Estimated by a model fitted to DFT

[ML-estimated r2SCAN+rVV10] hexagonal MgTe(10-10) on top of tetragonal CaMoO4(112): work of separation = 0.8 J/m²
[ML-estimated r2SCAN+rVV10] hexagonal Sc2O2S(0001) on top of rhombohedral CaSnF6(01-12): work of separation = 0.6 J/m²
[ML-estimated r2SCAN+rVV10] P4/mmm CuAu(110) on P-4m2 HgCdTe2(100) [zincblende (110)] (remark: this method failed a lab check: work of separation): work of separation = 1.1 J/m²
[ML-estimated r2SCAN+rVV10] Pnma BaI2(101) on Fm-3m HfO2(110): work of separation = 0.7 J/m²
[ML-estimated r2SCAN+rVV10] Fm-3m Ir(111) on P4/mmm CuAu(001): work of separation = 4.2 J/m²
[ML-estimated r2SCAN+rVV10] C2/c LiTa3O8(110) on R-3c Al2O3(01-12): work of separation = 1.1 J/m²
[ML-estimated r2SCAN+rVV10] β-Mo2N(001) on top of rhombohedral PdCoO2(01-12): work of separation = 2.6 J/m²
[ML-estimated r2SCAN+rVV10] Pm-3m Pd3Sn(100) on Fm-3m Ag(111): work of separation = 2.8 J/m²
[ML-estimated r2SCAN+rVV10] P63/mmc Cr2AlC(0001) on P63/mmc AuSn(10-11): work of separation = 3.1 J/m²
[ML-estimated r2SCAN+rVV10] cubic HfRu(110) on top of SiC(110) [F-43m] (remark: this method failed a lab check: work of separation): work of separation = 4.8 J/m²
[ML-estimated r2SCAN+rVV10] hexagonal LaGa2(0001) on top of tetragonal TiSb2(110): work of separation = 2.1 J/m²
[ML-estimated r2SCAN+rVV10] Ca(111) in contact with B-type pentoxide-type Ta2O5(100) (remark: this method failed a lab check: a work of adhesion's change between two substrates): work of separation = 1.8 J/m²
[ML-estimated r2SCAN+rVV10] cubic Mo3Ga(100) on top of 4H-CdBr2(0001) (remark: this method failed a lab check: work of separation): work of separation = 0.6 J/m²
[ML-estimated r2SCAN+rVV10] hexagonal BaAg5(11-21) on top of tetragonal MoO2(101): work of separation = 1.5 J/m²
[ML-estimated r2SCAN+rVV10] C2/m CuAl(001) on I4/mmm Ca4P2O(001) (remark: this method failed a lab check: work of separation): work of separation = 1.7 J/m²
[ML-estimated r2SCAN+rVV10] monoclinic Pd5B2(201) on top of chalcopyrite CuBS2(103) (remark: this method failed a lab check: work of separation): work of separation = 1.9 J/m²
[ML-estimated r2SCAN+rVV10] P4/nmm BiOI(001) on P4/nmm SrTiN2(001): work of separation = 0.5 J/m²
[ML-estimated r2SCAN+rVV10] orthorhombic LaRh(001) on top of tetragonal YPO4(110) (remark: this method failed a lab check: work of separation): work of separation = 1 J/m²
[ML-estimated r2SCAN+rVV10] monoclinic HgCdO2(100) on top of orthorhombic FeSe2(010): work of separation = 0.8 J/m²
[ML-estimated r2SCAN+rVV10] C40 NbGe2(10-10) on top of cubic Ge(110) (remark: this method failed a lab check: work of separation): work of separation = 2.1 J/m²
[ML-estimated r2SCAN+rVV10] cubic TiW(100) [bcc (100)] on top of WC-type MoP(10-10): work of separation = 4.8 J/m²
[ML-estimated r2SCAN+rVV10] hexagonal Nb2GaC(0001) on top of Heusler Co2MnGe(111): work of separation = 5.2 J/m²
[ML-estimated r2SCAN+rVV10] P213 PdGa(111) on Fm-3m Pd(111): work of separation = 3.4 J/m²
[ML-estimated r2SCAN+rVV10] hexagonal LaGa2(0001) on top of hexagonal Mg(0001): work of separation = 1.8 J/m²
[ML-estimated r2SCAN+rVV10] cubic HfO2(111) on top of rhombohedral LiRhO2(10-14): work of separation = 1.5 J/m²
[ML-estimated r2SCAN+rVV10] body-centered tetragonal In(001) on top of cubic ScAl3(100): work of separation = 1.6 J/m²
[ML-estimated r2SCAN+rVV10] hexagonal MoC(10-10) on top of monoclinic As2Te3(100) (remark: this method failed a lab check: work of separation): work of separation = 0.7 J/m²
[ML-estimated r2SCAN+rVV10] cubic Si(100) on top of tetragonal AlInP2(112) [zincblende (110)]: work of separation = 1.5 J/m²
[ML-estimated r2SCAN+rVV10] tetragonal AgInSe2(110) on top of tetragonal SrS2(112): work of separation = 0.8 J/m²
[ML-estimated r2SCAN+rVV10] Fm-3m ZrC(100) on I-42d MgSiAs2(110) (remark: this method failed a lab check: work of separation): work of separation = 1.5 J/m²
[ML-estimated r2SCAN+rVV10] R-3m PtCoO2(0001) on Fm-3m TiN(100): work of separation = 3.8 J/m²
[ML-estimated r2SCAN+rVV10] cubic ScPd3(110) on top of hexagonal WC(10-10): work of separation = 3.6 J/m²